Neural-network predictions for known or invented materials.

Within ML-DFT-HSE06, Cu2Sc3Nb2O12 (C2, monoclinic) is found to have an ε(0) of 33.7.
A neutral vacancy on the oxygen sublattice in RbCsNb2Te2O12 (Imm2, orthorhombic) (at the O-rich extreme) was studied in ML-DFT-r2SCAN, where its formation energy E_f equals 2.25 eV.
Ca3TiAlFe3Rh3 (Imma, orthorhombic) was studied in ML-DFT-r2SCAN, where its bulk modulus K equals 93 GPa.
Within ML-r²SCAN+rVV10, the (107) Nb8Fe surface (I4/mmm, tetragonal) is found to have a surface energy per unit area of 2.62 J/m^2.
Carbon incorporated on the arsenic sublattice in Ca3Ge2As4 (P2_1/c, monoclinic) (defect formation energy minimized over growth conditions) was studied in ML-r²SCAN with HSE06 band edges (remark: further charges may be stable), where its formation energy (E_F = E_g/2) equals 2.38 eV.
a-Ge0.98H0.02 (mass density 2.219 g cm⁻³) was studied in ML-DFT-r2SCAN (remark: a learned potential made the glass), where its DC dielectric constant equals 21.8.
Within ML-r²SCAN+rVV10 with HSE06 band edges, 1L-Bi2Te3/Mo (111) (remark: this method failed a lab check) is found to have an n-type Schottky barrier of -0.73 eV.
LiPbInO4 (Imma, orthorhombic) was studied in ML-DFT-r2SCAN, where its direction-averaged phonon thermal conductivity of the isotopically pure crystal at room temperature from the Boltzmann transport equation with r2SCAN equals 7.0 W m-1 K-1.
SrLaY3Ge3O13 (P63) (at 300 K) was studied in ML-DFT-r2SCAN, where its κ_lat without phonon-isotope scattering equals 1.53 W m-1 K-1.
Within ML-r²SCAN+rVV10, Rh2GeS5 (C2/c) is found to have a predicted E_g of 0.47 eV.
The cobalt–platinum anti-site defect pair in Y2Co8Si4PtC (R-3m, rhombohedral) (charge: 0) was studied in ML-DFT-r2SCAN, where its E_f (close antisite pair) equals 0.22 eV.
Within ML-r²SCAN+rVV10 with HSE06 band edges, MgGeAs2 (110) on top of AlGaAs2 (112) [zincblende (110)] is found to have a valence band offset ΔE_v (positive if lower in AlGaAs2) of -0.05 eV.
Within ML-DFT-HSE06, the (011) Rb2LiAlP2 surface (Ibam, orthorhombic) (from the bulk band edges) is found to have an ionization energy of 3.84 eV.
Mg9ZnCu14F48 (C2, monoclinic) was studied in ML-DFT-HSE06, where its ε_∞ equals 2.25.
Zn3SeS2 (Cc, monoclinic) was studied in ML-DFT-r2SCAN, where its direction-averaged phonon thermal conductivity of the isotopically pure crystal at room temperature from the Boltzmann transport equation with r2SCAN equals 18.7 W m-1 K-1.
Within ML-DD-RSH-CAM, interstitial Be in CdBeSe2 (Pna21) (remark: further charges may be stable) is found to have a (0/-) defect level above the top of the valence band of 3.07 eV.
SrGa2P2 (P4_2/mnm, tetragonal) (carriers: electrons) was studied in ML-HSE06 with spin-orbit coupling where it matters, over all directions, where its electron effective mass equals 0.36 m0.
InAl2As3 (I-4m2) was studied in ML-DFT-r2SCAN, where its ε(0) equals 11.4.
the (0001) In2UO6 surface (P321, trigonal) (from the bulk band edges) was studied in ML-DFT-HSE06, where its ionization energy equals 8.14 eV.
ZnGeSbP (Cc) was studied in ML-r²SCAN+rVV10, where its modulus of rigidity equals 42.3 GPa.
Within ML-RPBE, the (110) manganese monotelluride surface (F-43m, cubic) is found to have an energy of oxygen adsorption with the revised Perdew–Burke–Ernzerhof (RPBE) functional of 1.22 eV.
1L-WS2 with an amorphous Ti0.8Pr0.2O1.9 overlayer was studied in ML-r²SCAN with hybrid band edges (remark: a learned potential made the glass; this method failed a lab check; 4f levels left out), where its electron barrier height equals 0.64 eV.
the (100) BaCaMgSbP surface (Cmc2_1, orthorhombic) (from the bulk band edges) was studied in ML-r²SCAN+rVV10, where its ionization energy equals 3.75 eV.
Within ML-r²SCAN+rVV10 with HSE06 band edges, Im-3m Fe(110) on I-4 ZnGa2S4(100) (remark: this method failed a lab check) is found to have an n-type Schottky barrier of 1.77 eV.
A neutral O vacancy in BaLa3Al4O12 (Im-3m) (O-rich) was studied in ML-DFT-r2SCAN, where its formation energy E_f equals 0.07 eV.
a-Te40As31Ge29 was studied in ML-r²SCAN+rVV10 (remark: a learned potential made the glass), where its formation energy E_f equals 0.08 eV atom⁻¹.
Within ML-DFT-r2SCAN, LaRhBN (P4/nmm, tetragonal) is found to have an E_form of -1.24 eV atom⁻¹.
Within ML-r²SCAN+rVV10, without spin-orbit coupling, over all directions, Ag2SnSe2O (Cmc2_1, orthorhombic) is found to have an electron effective mass of 0.124 m0.
Within ML-DFT-r2SCAN, the (110) PrAuZn surface (Pnma, orthorhombic) is found to have an E_ads of CO (r2SCAN) of -1.17 eV.
Within ML-DFT-r2SCAN, the (110) Ca3Sc4Cl8 surface (P4_332, cubic) is found to have an electron work function of 2.84 eV.
the InAsP (81.25% P)–Al0.625Ga0.375As0.5Sb0.5 heterointerface, (001) orientation, at the in-plane lattice constant of GaSb was studied in ML-HSE06 + spin-orbit coupling (remark: this method failed a lab check), where its valence band offset ΔE_v (positive if lower in Al0.625Ga0.375As0.5Sb0.5) equals -0.37 eV.
ErMn3B2 (P6/mmm, hexagonal) was studied in ML-DFT-r2SCAN, where its modulus of rigidity equals 111 GPa.